ML-r2SCAN with HSE06's shift gives glassy In–Zn–W–O (28.7 at.% In, 9.3 at.% Zn, 2.4 at.% W and 59.6 at.% O) (remark: a learned potential made the glass; this method failed a lab check) an optical constant n at 633 nm of 2.138. ML-r2SCAN with HSE06's shift predicts that glassy Ta–Al–Zr–La–O (13 at.% Ta, 10 at.% Al, 7.3 at.% Zr, 3 at.% La and 66.7 at.% O) (remark: a learned potential made the glass; this method failed a lab check) has an optical constant n at 633 nm of 2.015. ML-r2SCAN with HSE06's shift predicts that glassy Ta–Y–Hf–O (12.9 at.% Ta, 11.9 at.% Y, 8.3 at.% Hf and 66.8 at.% O) (remark: a learned potential made the glass; this method failed a lab check) has an optical constant n at 633 nm of 2.073. ML-r2SCAN with HSE06's shift gives amorphous C24N24Si25B27 at 2.899 g/cm³ (remark: a learned potential made the glass; this method failed a lab check) an optical constant n at 633 nm of 2.74. ML-r2SCAN with HSE06's shift gives glassy Hf–Ta–Mg–O–N (30.7 at.% Hf, 3.8 at.% Ta, 3.4 at.% Mg, 37.9 at.% O and 24.2 at.% N) (remark: a learned potential made the glass; this method failed a lab check) an optical constant n at 633 nm of 2.380. ML-r2SCAN with HSE06's shift gives amorphous Sb63Te22Na15 oxide (remark: a learned potential made the glass; this method failed a lab check) an optical constant n at 633 nm of 2.022. ML-r2SCAN with HSE06's shift predicts that glassy Si–Ta–O (26.9 at.% Si, 5.5 at.% Ta and 67.6 at.% O) (remark: a learned potential made the glass; this method failed a lab check) has an optical constant n at 633 nm of 1.562. ML-r2SCAN with HSE06's shift gives glassy Al–Hf–La–O (29 at.% Al, 6.6 at.% Hf, 3.1 at.% La and 61.3 at.% O) (remark: a learned potential made the glass; this method failed a lab check) an optical constant n at 633 nm of 1.793. ML-r2SCAN with HSE06's shift gives glassy BCN:H (72 at.% B, 13 at.% C, 9 at.% N and 6 at.% H, ρ = 2.025 g/cm³) (remark: a learned potential made the glass; this method failed a lab check) an optical constant n at 633 nm of 2.91. ML-r2SCAN with HSE06's shift predicts that amorphous Ni77Ti23 oxynitride with 61% N (remark: a learned potential made the glass; this method failed a lab check) has an optical constant n at 633 nm of 2.414. ML-r2SCAN with HSE06's shift predicts that glassy Si–Ba–Al–O–N (30.3 at.% Si, 4.8 at.% Ba, 1.8 at.% Al, 53 at.% O and 10.1 at.% N) (remark: a learned potential made the glass; this method failed a lab check) has an optical constant n at 633 nm of 1.607. ML-r2SCAN with HSE06's shift gives glassy Zn–W–Ge–In–O (16.5 at.% Zn, 8.8 at.% W, 7 at.% Ge, 4.4 at.% In and 63.4 at.% O) (remark: a learned potential made the glass; this method failed a lab check) an optical constant n at 633 nm of 1.938. ML-r2SCAN with HSE06's shift predicts that glassy Si–B–K–O (21.5 at.% Si, 11.3 at.% B, 4.9 at.% K and 62.3 at.% O) (remark: a learned potential made the glass; this method failed a lab check) has an optical constant n at 633 nm of 1.458. ML-r2SCAN with HSE06's shift gives glassy HfBOH (atomic ratio Hf:B:O:H = 63:20:4:13, ρ = 2.292 g/cm³) (remark: a learned potential made the glass; this method failed a lab check) an optical constant n at 633 nm of 2.634. ML-r2SCAN with HSE06's shift predicts that glassy Y–Ge–O (33 at.% Y, 5.8 at.% Ge and 61.2 at.% O) (remark: a learned potential made the glass; this method failed a lab check) has an optical constant n at 633 nm of 1.963. ML-r2SCAN with HSE06's shift predicts that glassy Ta–Bi–Si–O (17.4 at.% Ta, 11 at.% Bi, 3.9 at.% Si and 67.7 at.% O) (remark: a learned potential made the glass; this method failed a lab check) has an optical constant n at 633 nm of 2.144.